These calculated values have been blurred a little, so none is exact

| formula | symmetry | system | method | trap level Et − Ev (+/0) [eV] |
|---|---|---|---|---|
| monoclinic HfO2 | P21/c | La on Hf's site next to interstitial Li | approximate HSE06 | 0.64 |